Surrogate-model predictions

[estimated r2SCAN+rVV10] cubic LuS(100)/fcc Rh(110) junction: work of separation W_sep = 3.57 J m⁻²
[estimated r2SCAN+rVV10] rock-salt InTe(111)/monoclinic TaTe2(20-1) junction: work of separation W_sep = 0.5 J m⁻²
[estimated r2SCAN+rVV10] Pb(001) on MoN(0001) (remark: this method has passed no lab check, and failed one on pairs that react): work of separation W_sep = 1.4 J m⁻²
[estimated r2SCAN+rVV10] orthorhombic CaTi2O4(001)/fcc Ag(111) junction: work of separation W_sep = 1.58 J m⁻²
[estimated r2SCAN+rVV10] hexagonal Ti(0001)/cubic TiN(100) junction: work of separation W_sep = 3.38 J m⁻²
[estimated r2SCAN+rVV10] anti-ThCr2Si2-type Gd2BiO2(001)/cubic TiC(100) junction: work of separation W_sep = 2.54 J m⁻²
[estimated r2SCAN+rVV10] fcc Ni(110)/hexagonal CdS(11-20) junction (remark: this method failed a lab check: work of separation): work of separation W_sep = 2.03 J m⁻²
[estimated r2SCAN+rVV10] monoclinic CoGe(100)/hexagonal VB2(10-12) junction: work of separation W_sep = 3.6 J m⁻²
[estimated r2SCAN+rVV10] Chevrel-phase Mo3Te4(11-20)/half-Heusler LiZnP(110) junction (remark: this method failed a lab check: work of separation): work of separation W_sep = 0.49 J m⁻²
[estimated r2SCAN+rVV10] orthorhombic NiSi(001)/rhombohedral Sr2NI(10-11) junction (remark: this method failed a lab check: work of separation): work of separation W_sep = 1.57 J m⁻²
[estimated r2SCAN+rVV10] Y(0001) on Nb2O5(110) (B-type pentoxide structure) (remark: this method failed a lab check: a work of adhesion's change between two substrates): work of separation W_sep = 3.59 J m⁻²
[estimated r2SCAN+rVV10] orthorhombic BaH2(100)/tetragonal K2MgH4(001) junction: work of separation W_sep = 0.47 J m⁻²